- ZrIn2SiO7 (P2/c): ML-PBE0 high-frequency relative permittivity 3.72
- amorphous Ge$_{59}$N$_{41}$ (mass density 2.895 g cm⁻³): ML-r2SCAN (remark: a learned potential made the glass) static dielectric constant ε$_{0}$ 16.6